All values below are estimates from a machine-learned model of what the named method would give, not calculations or measurements. Some random noise has been added.

The ML-predicted HSE06 data give the binding energy (cost of moving the two defects far apart, all species neutral) for the 1NN complex of an interstitial O atom with the Si monovacancy in hafnon, HfSiO4 as about 4.34 eV.
We report the ML-predicted HSE06 complex binding energy (sum of the two neutral formation energies minus that of the neutral pair) for one Bi atom in place of a host N atom next to the P_N substitutional defect in Si3N4 as about 1.7 eV.
Turning to zircon, ZrSiO4 containing Re at a site normally held by Zr and one Zn atom in an interstitial position as nearest neighbours (remark: all defects neutral), the ML-predicted HSE06 pairwise binding energy amounts to 4.4 eV.
For Se at a site normally held by As and Li at a site normally held by Ga on neighbouring sites in In0.5Ga0.5As, with In and Ga in alternate (001) planes (the real alloy is mostly random), we find the ML-predicted HSE06 pair stabilization energy (energy saved by combining two neutral defects into a neutral complex) to be about 1.6 eV.
ML-predicted HSE06 pair stabilization energy (energy saved by combining two neutral defects into a neutral complex) for one Sb atom in place of a host Si atom directly beside Ag at an interstitial site in 4H-SiC: 0.3 eV.
In the ML-predicted HSE06 description of the first-neighbour pair formed by Co occupying one B site and the Mg_B substitutional defect in BAs (F-43m), the binding energy (drop in energy from two distant neutral defects to one neutral pair) is about 0.72 eV.
Property: complex binding energy (sum of the two neutral formation energies minus that of the neutral pair); system: a vacancy left by a missing Cu atom next to the Si-on-O substitution in cuprite Cu2O; ML-predicted HSE06 value: 1.12 eV.
Entry for the As_N substitutional defect as a nearest neighbour of Y at a site normally held by Si in β-Si3N4: ML-predicted HSE06 binding energy (drop in energy from two distant neutral defects to one neutral pair) = about 2.70 eV.
With the ML-predicted HSE06 functional, the pair binding strength (energy by which the neutral pair lies below its separate neutral constituents) for the Pd_i defect and Zr substituting for Al in adjacent positions in the Al2O3 (C2/m) lattice works out to 1.5 eV.
Based on ML-predicted HSE06, the neutral binding energy (referenced to the two isolated neutral defects, positive if pairing is favoured) for the 1NN complex of the Cl-on-As substitution with substitutional Te on the As site in AlAs (F-43m) is estimated at 0.3 eV.
Question: For the product of S at an interstitial site falling into the Ga monovacancy in zinc-blende GaP, what is the binding energy (drop in energy from two distant neutral defects to one neutral pair) in ML-predicted HSE06? Answer: about 2.92 eV.
For the nearest-neighbour pair of Fe substituting for Mg and a single Be atom replacing Mg in MgO, we find the ML-predicted HSE06 pairing energy (isolated neutral defects minus neutral pair, positive if bound) to be 1.6 eV.
We report the ML-predicted HSE06 pair dissociation energy (energy needed to split the neutral pair into isolated neutral defects) for a pair of adjacent defects in GeO2 (P42/mnm) comprising Si at a site normally held by O and substitutional F on the O site as 1.0 eV.
In ML-predicted HSE06, the pairwise binding energy associated with Bi on the O sublattice and interstitial Pd side by side in anatase TiO2 (remark: all defects neutral) is about 3.16 eV.
